Estimated by a model fitted to DFT

## film of fcc Co (100) on NbTe2 (10-1)
surrogate r2SCAN+rVV10 results
work of separation: 1.51 J/m²

## film of PbS (110) on In4Se3 (010)
surrogate r2SCAN+rVV10 results
work of separation: 0.46 J/m²

## film of Cu (100) on Ti3O (10-11)
surrogate r2SCAN+rVV10 results
work of separation: 3.52 J/m²

## CuPd (110)–Ti-terminated Ti2AlN (0001) interface
surrogate r2SCAN+rVV10 results
remark: this method has passed no lab check, and failed one on pairs that react
work of separation: 4.99 J/m²

## film of TeO2 (101) on Li3Sb (100)
surrogate r2SCAN+rVV10 results
work of separation: 1.9 J/m²

## film of TiRu (110) on Lu2WO6 (001)
surrogate r2SCAN+rVV10 results
remark: this method failed a lab check: work of separation
work of separation: 2.87 J/m²

## film of AcH2 (111) on TbHg (100)
surrogate r2SCAN+rVV10 results
work of separation: 1.92 J/m²

## film of Cr3C2 (101) on Sr (10-11)
surrogate r2SCAN+rVV10 results
work of separation: 2.5 J/m²

## film of CdAs2 (110) on InN (10-10)
surrogate r2SCAN+rVV10 results
work of separation: 1.14 J/m²

## Fm-3m Ag(111) on Fd-3m MgCu2(100)
surrogate r2SCAN+rVV10 results
work of separation: 2.26 J/m²

## film of KTbS2 (10-14) on Ge (110)
surrogate r2SCAN+rVV10 results
work of separation: 0.64 J/m²

## film of Ta5B6 (010) on RbLuO2 (10-14)
surrogate r2SCAN+rVV10 results
remark: this method failed a lab check: work of separation
work of separation: 1.35 J/m²

## film of Al (100) on BAs (110)
surrogate r2SCAN+rVV10 results
remark: this method failed a lab check: work of separation
work of separation: 1.74 J/m²

## Cmcm YGe3(010) on Fm-3m Rh(111)
surrogate r2SCAN+rVV10 results
work of separation: 4.21 J/m²

## Pnma Li3PO4(110) on Imm2 SrSi6N8(110)
surrogate r2SCAN+rVV10 results
work of separation: 1.58 J/m²

## Fm-3m NaBr(100) on Fm-3m Rb2O(100)
surrogate r2SCAN+rVV10 results
work of separation: 0.21 J/m²

## R-3m CsICl2(01-12) on P63mc AlN(0001)A
surrogate r2SCAN+rVV10 results
work of separation: 0.42 J/m²

## film of Co2MnGe (111) on NiB (010)
surrogate r2SCAN+rVV10 results
work of separation: 4.01 J/m²

## film of fcc Co (110) on LaS (100)
surrogate r2SCAN+rVV10 results
work of separation: 1.95 J/m²

## film of Nb5B6 (010) on CrSi2 (10-10)
surrogate r2SCAN+rVV10 results
remark: this method failed a lab check: work of separation
work of separation: 4.66 J/m²

## film of TiRu (111) on TiSi (001)
surrogate r2SCAN+rVV10 results
work of separation: 3.8 J/m²

## Ti (0001)–Pd-terminated PdCoO2 (0001) interface
surrogate r2SCAN+rVV10 results
remark: this method has passed no lab check, and failed one on pairs that react
work of separation: 6.63 J/m²

## film of YPt2 (100) on NbB2 (0001)
surrogate r2SCAN+rVV10 results
work of separation: 4.36 J/m²

## film of AcH2 (111) on Sb2Te3 (0001)
surrogate r2SCAN+rVV10 results
remark: this method failed a lab check: work of separation
work of separation: 1.31 J/m²

## film of MgPd (111) on Si (111)
surrogate r2SCAN+rVV10 results
remark: this method failed a lab check: work of separation
work of separation: 2.91 J/m²

## film of InGaSb2 (100) [zincblende (110)] on BaBiO3 (010)
surrogate r2SCAN+rVV10 results
work of separation: 1.35 J/m²

## film of rhombohedral Al2O3 (0001) on ThCu2P2 (0001)
surrogate r2SCAN+rVV10 results
work of separation: 0.81 J/m²

## film of LiPb (11-20) on Ge4As2Te7 (0001)
surrogate r2SCAN+rVV10 results
remark: this method failed a lab check: work of separation
work of separation: 0.56 J/m²

## Pnma ZrGe(001) on P42/mnm TaO2(110)
surrogate r2SCAN+rVV10 results
work of separation: 1.9 J/m²

## film of Ba3MgNb2O9 (11-20) on Pb3O4 (100)
surrogate r2SCAN+rVV10 results
work of separation: 1.51 J/m²

## film of Ta2AlC (0001) on NbBO4 (110)
surrogate r2SCAN+rVV10 results
remark: this method failed a lab check: work of separation
work of separation: 3.23 J/m²

## Tl (0001)–Si2N2O (010) interface
surrogate r2SCAN+rVV10 results
remark: this method failed its lab check
work of separation: 0.76 J/m²